Neural-network predictions for materials that may not exist (not simulated directly).

With ML-r²SCAN+rVV10, we obtain for Sn0.46Si0.2Se0.34 glass (remark: a learned potential made the glass) a Young's modulus of elasticity of 37.7 GPa.
With ML-DFT-r2SCAN, we obtain for Ta6ZnCo6 (R-3m) a shear modulus of 100 GPa.